Estimates, from a fitted model

For each compound: ML-estimated fundamental gap [electronvolts]; ML-estimated energy of formation [eV/atom]
Ba2Cs0.02Na0.98Cu3S5 (C2/m, no. 12): 0.41 -1.2
PbCl8Fe6S4: 1.7 -0.9
NaYGeO4: 5.3 -2.8
PbSTi2O6: 2.9 -2.4
MnAs2PbS5: 1.6 -0.43
Cs3I2Br5: 2.6 -1.3
AgHg3PS6: 2.1 -0.26
Mg0.9Ba0.1Te: 3.2 -1.2
K1.56Sr0.6Ti7.4O16: 3.2 -3.2
CuNi3O4: 2.2 -1.1
Bi2Se2S: 0.40 -0.32
Dy0.4Yb0.6VO4: 3.6 -3.2
Li0.5Zn0.5Ge1.6Ga0.4N3: 3.4 -0.48
Zn2YSb2 (P-3m1, no. 164): 0.19 -0.55
MnSr2Ge2Se6O (P-421m, no. 113): 2.4 -1.3
V2Tl3AsSe11: 1.0 -0.38